# Output of a DFT surrogate

ML-HSE06 + spin-orbit coupling predicts that the AlAs/In0.125Al0.875As0.4375Sb0.5625 interface (substrate: In0.5625Ga0.4375As(110)) (remark: this method failed a lab check) has a band offset VBM(AlAs) − VBM(In0.125Al0.875As0.4375Sb0.5625) of -0.59 eV.
ML-r²SCAN gives the K3Rb2Ca4Si8Ge4Au3(102) surface [Pmmn] a surface formation energy of 0.59 J/m².
ML-r2SCAN+U predicts that Nb2MgSr3O9 [P-3m1] has a direction-averaged coefficient of linear thermal expansion (CLTE) at 300 K of 10.8 ×10⁻⁶ K⁻¹.
ML-r²SCAN predicts that V4Li2CaO12 [P4/nbm] (remark: without LO-TO splitting) has a top zone-centre optical mode of 1006 cm-1.
ML-r2SCANh predicts that MgBeTe2 [R3m] has a predicted band gap E_g of 2.85 eV.
ML-r2SCAN+rVV10 predicts that TiTc (110) [Pm-3m] with a TaB (010) [Cmcm] overlayer (remark: this method failed a lab check) has a work of interfacial separation of 5.65 J/m².
ML-r2SCAN+rVV10 gives La6N3S4Cl [Pnma] (at 300 K) an isotope-pure lattice thermal conductivity (LTC) of 1.95 W/(m·K).
ML-r2SCAN+rVV10, quasi-harmonic to first order gives GaZr2Si3GeN9 [P21/c] a r²SCAN orientation-averaged coefficient of linear thermal expansion at 300 K of 3.3 ×10⁻⁶ K⁻¹.